Estimates, from a fitted model

Columns: ML-estimated high-frequency dielectric constant; ML-estimated shear modulus [gigapascals]; ML-estimated static dielectric constant
PdCr2Se4: 14 30.4 17.1
C2/m BaZn5S6: 5.4 29.6 11.7
NaBr0.9Cl0.1: 2.6 11.8 6.3
P3_1 EuCu2MnS4: 9 25.7 13.3
YS3F21: 1.8 4.38 3.43
Cd0.4Be0.6As2: 11 36.1 14.0
Na6Ti5Fe4Te8Se8: 10 14.7 20.6
Ni0.8Cu0.2Co2O4: 6.5 53 11.5
C2/c SbVO5: 4.1 42.2 11.0
Zn0.04Cd0.96As2: 11 21.1 17.1
PSb: 24 28.2 34.1
Ba2Sr6GaBO11: 3.4 41.6 13.7
In2GeS4: 7.8 21.2 25.5
In2Bi2MoSO8: 5.3 30.1 34.0
Ge0.2Si0.8O2: 2.5 39.7 5.1
CaHf4Cu3O12: 4.9 100 38.5
Co3O2: 7.7 55 14.2
Bi0.56Y0.44VO4: 5.0 40.8 25.8
Hf0.7Y0.3O1.9: 4.2 95 19.1
Yb2HgS4: 6.1 22.7 14.2
Pmmn Na0.375Rb0.125CoO2: 4.9 32.1 9.5
Li2TiH10O8: 2.6 18.4 7.2
Ba4MnTiO8: 4.5 52 22.5
I4/mmm Sm2FeO4: 4.8 60 21.0
Cs0.96Li0.04F: 2.2 9.5 8.2
Al0.67In0.33N: 4.7 99 10.1
LuRu3Te9: 18 43.3 20.3
VAgF3: 3.1 28.4 10.3
InPdO3: 7.2 61 16.1
Nd2MnZnO6: 5.2 68 21.8
Tm0.0402Rh0.6298Se2: 15 47.6 16.7
Pr2MnCoO6: 5.6 67 18.1